Estimated by a model fitted to DFT

- P42/mnm Ti2N(110) on I41/a NbO2(100): ML-estimated r²SCAN+rVV10 (remark: this method failed a lab check: work of separation) work of interfacial separation 4.14 J/m²
- trigonal Si3N4 (10-10) on a Cu3NbS4 (110) substrate: ML-estimated r²SCAN+rVV10 work of interfacial separation 1.69 J/m²
- Tc (0001) on a cubic ZnS (110) substrate: ML-estimated r²SCAN+rVV10 (remark: this method failed a lab check: work of separation) work of interfacial separation 1.88 J/m²
- Pt2Si (100) on a rhombohedral CuAlO2 (01-12) substrate: ML-estimated r²SCAN+rVV10 (remark: this method failed a lab check: work of separation) work of interfacial separation 1.07 J/m²